Surrogate-model predictions

R-3m RbLuSe2(10-14) on P212121 Ag2SiO3(001) by surrogate r2SCAN+rVV10 -> interface separation energy 1.15 J/m^2
film of PrCd(111) on SrHg(110) by surrogate r2SCAN+rVV10 -> interface separation energy 1.4 J/m^2
I4/mcm Hf2Si(001) on Fm-3m NbC(100) by surrogate r2SCAN+rVV10 -> interface separation energy 3.95 J/m^2
P63/mmc Ti(0001) on Pm-3m Ti3AlC(111) by surrogate r2SCAN+rVV10 -> interface separation energy 5.49 J/m^2
film of BiF₃(010) on BaAgP(10-10) by surrogate r2SCAN+rVV10 -> interface separation energy 0.81 J/m^2
I4/mcm Nb5Ge3(110) on P-31m BaSb2O6(10-11) by surrogate r2SCAN+rVV10 (remark: this method failed a lab check: work of separation) -> interface separation energy 3.07 J/m^2
film of NiSi₂(111) on Tl(10-11) by surrogate r2SCAN+rVV10 -> interface separation energy 1.2 J/m^2
film of BaPd(010) on Hf₃Ge₂(100) by surrogate r2SCAN+rVV10 -> interface separation energy 1.7 J/m^2